Compound  Space group  Method  Estimated E_gap [eV]
Li14La2Pa2O15  Pmc21  ML-evGW0  6.31
Nb2Cd6Bi3PO18  Cm  ML-DD-r2SCANH with spin-orbit coupling  3.65
Ti7SiN8  Fm-3m  ML-HSE06 hybrid DFT  0.00
RbNa2Ag3Sb2  R-3m  ML-HSE06 hybrid DFT  0.92
Pd8SnAs2  C2/m  ML-HSE06 hybrid DFT  0.00
PbMn2SiS4  P3121  an ML model of an optimally tuned hybrid with spin-orbit coupling  2.53
CaAg2TeS4  Imma  ML-HSE06 hybrid DFT  0.35
K2Rb2PbBr6  R3c  ML-HSE06 hybrid DFT  4.60